1. amorphous Zr-Al-La-O (cation ratio Zr:Al:La = 40:37:23): ML-r2SCAN+rVV10 (remark: a learned potential made the glass) Young's modulus 119 GPa